# Machine-learning estimates for possibly hypothetical materials (not first-principles results)

| Formula | Space group | Method | Predicted band-gap energy [eV] |
|---|---|---|---|
| Si13H19PO4 | P21 | ML-HSE06 hybrid DFT | 4.1 |
| Ti$_3$Sn$_2$O$_{10}$ | Cmm2 | ML-GW (G0W0 from r²SCAN) | 3.7 |